Estimates for ideal, clean interfaces

At the ML-estimated r2SCAN+rVV10 level, a Sr2NBr(0001) [R-3m]/NaTmS2(0001) [R-3m] stack shows a work of separation of 0.3 J/m².
At the ML-estimated r2SCAN+rVV10 level, a PrPt2(100) [Fd-3m]/TiN(100) [Fm-3m] stack shows a work of separation of 1.8 J/m².
At the ML-estimated r2SCAN+rVV10 level, a CoPt(100) [P4/mmm]/NiSb2(010) [Pnnm] stack shows a work of separation of 2.63 J/m².
At the ML-estimated r2SCAN+rVV10 level, a Co(111) [Fm-3m]/Pb(110) [Fm-3m] stack shows a work of separation of 2.01 J/m².
According to ML-estimated r2SCAN+rVV10, a MgAu(110) [Pm-3m]/TiW(100) [Fd-3m] [bcc (100)] stack has a work of separation of 2.67 J/m².
At the ML-estimated r2SCAN+rVV10 level, a RuO2(110) [P4_2/mnm]/Na(100) [Im-3m] stack shows a work of separation of 2.12 J/m².
According to ML-estimated r2SCAN+rVV10, Pnma HfSi(110) on P6/mmm YCu5(10-10) has a work of separation of 2.88 J/m².
According to ML-estimated r2SCAN+rVV10, a Sn(101) [I4_1/amd]/Ru2B3(10-12) [P6_3/mmc] stack has a work of separation of 2.62 J/m².
At the ML-estimated r2SCAN+rVV10 level, Nb2C(01−12) covered by Nb(110) (remark: this method has passed no lab check, and failed one on pairs that react) shows a work of separation of 3.69 J/m².
According to ML-estimated r2SCAN+rVV10, a Cu(111) [Fm-3m]/MnSe(100) [Fm-3m] stack (remark: this method failed a lab check: work of separation) has a work of separation of 1.28 J/m².
At the ML-estimated r2SCAN+rVV10 level, an YbPd(110) [Pm-3m]/CaMg2Sb2(10-11) [P-3m1] stack (remark: this method failed a lab check: work of separation) shows a work of separation of 1.1 J/m².
At the ML-estimated r2SCAN+rVV10 level, a Pr2O2S(01-11) [P-3m1]/MgTe(11-20) [P6_3mc] stack shows a work of separation of 0.52 J/m².
At the ML-estimated r2SCAN+rVV10 level, LiGaO2(100) covered by La(001) (remark: this method failed a lab check: a work of adhesion's change between two substrates) shows a work of separation of 2.48 J/m².
At the ML-estimated r2SCAN+rVV10 level, Pm-3m TaIr3(100) on Fm-3m Ag(100) shows a work of separation of 3.5 J/m².
At the ML-estimated r2SCAN+rVV10 level, P21/m Ta2Se3(10-1) on Pm-3m TiIr3(100) shows a work of separation of 2.08 J/m².
At the ML-estimated r2SCAN+rVV10 level, a CuAl2(110) [I4/mcm]/YCu5(10-10) [P6/mmm] stack shows a work of separation of 2.82 J/m².